Neural-network predictions (not calculations):

Crystal & Functional & Remark & EWF [eV] \\
\hline
crystalline PtW/a-ZrO2 & ML-r²SCAN & a learned potential made the glass; this method failed a lab check & 4.39 \\
Au3Hf on amorphous HfO2 with 2 O/nm² between them & ML-r²SCAN & a learned potential made the glass; this method failed a lab check & 4.21 \\
crystalline MoTiC2/a-Al2O3 & ML-r²SCAN & a learned potential made the glass; this method failed a lab check & 4.17 \\
Co3Mo on amorphous SiO2 & ML-r²SCAN & a learned potential made the glass; this method failed a lab check & 4.23 \\
CoIr/a-ZrO2, with 2 O/nm² at the interface & ML-r²SCAN & a learned potential made the glass; this method failed a lab check & 4.89 \\
crystalline La3TaC4/a-Al2O3, with 7 O/nm² at the interface & ML-r²SCAN & a learned potential made the glass; this method failed a lab check & 3.65 \\
CoSi3/a-HfO2 & ML-r²SCAN & a learned potential made the glass; this method failed a lab check & 3.83 \\
Y3Tl/a-ZrO2 & ML-r²SCAN & a learned potential made the glass; this method failed a lab check & 3.57 \\
Al3W/a-HfO2 & ML-r²SCAN & a learned potential made the glass; this method failed a lab check & 3.53 \\
CoRu/a-HfO2 & ML-r²SCAN & a learned potential made the glass; this method failed a lab check & 4.39 \\
AgHf on amorphous SiO2 & ML-r²SCAN & a learned potential made the glass; this method failed a lab check & 3.84 \\
FeSb/a-HfO2 & ML-r²SCAN & a learned potential made the glass; this method failed a lab check & 4.65 \\